These calculated values have been blurred a little, so none is exact

| Compound | Symmetry | Case | Method | Remark | Result |
|---|---|---|---|---|---|
| elemental silicon-I | - | substitutional tin complexed with substitutional tellurium | approximate HSE | - | transition level above valence band (+1/0) 1.56 eV |
| zircon (ZrSiO4) | - | aluminum atom occupying a silicon lattice site complexed with a fluorine atom occupying an oxygen lattice site | approximate HSE | - | transition level above valence band (+1/0) 0.59 eV |
| monoclinic zirconium(IV) oxide | - | aluminum atom occupying a zirconium lattice site complexed with a germanium atom occupying a zirconium lattice site | approximate HSE | - | binding energy (positive if they attract) (between neutral defects) 0.04 eV |
| cubic diamond (carbon) | - | substitutional beryllium complexed with substitutional phosphorus | approximate HSE | - | binding energy (positive if they attract) (Be_C(0) + P_C(+1) → Be_C–P_C(+1)) 1.92 eV |
| 2H-aluminium nitride | - | magnesium atom occupying an aluminum lattice site complexed with hydrogen in an interstitial position | approximate HSE | - | transition level above valence band (+1/0) 0.03 eV |
| bixbyite yttrium sesquioxide | Ia-3, No. 206 | boron hopping between interstitial positions, 3+ charge state | approximate r²SCAN | - | migration barrier (in all three dimensions) 2.06 eV |
| monoclinic HfO2 | P21/c | Sn on Hf's site next to interstitial Li | approximate HSE | - | binding energy (positive if they attract) (between neutral defects) 1.13 eV |
| alpha-aluminum(III) oxide | - | gallium atom occupying an aluminum lattice site complexed with copper in an interstitial position | approximate HSE | - | transition level above valence band (+2/+1) 2.21 eV |
| β-gallium sesquioxide | - | nitrogen atom occupying an oxygen lattice site complexed with a missing oxygen atom | approximate HSE | - | binding energy (positive if they attract) (N_O(+1) + v_O(+2) → N_O–v_O(+3)) -0.46 eV |
| β-trisilicon tetranitride | - | aluminum atom occupying a silicon lattice site complexed with hydrogen in an interstitial position | approximate HSE | - | binding energy (positive if they attract) (Al_Si(-1) + H_i(-1) → Al_Si–H_i(-2)) -0.35 eV |
| Cu2O | Pn-3m | Mg on Cu's site next to N on O's site | approximate HSE | Mg_Cu–N_O(0) has rearranged away from the named sites | binding energy (positive if they attract) (Mg_Cu(+1) + N_O(-1) → Mg_Cu–N_O(0)) 0.99 eV |